Surrogate-model predictions

Within ML-estimated r2SCAN+rVV10, Pm-3m Ti3AlN(110) on Fd-3m MgAl2O4(100) (remark: this method failed a lab check: work of separation) is found to have a work of separation of 3.32 J/m².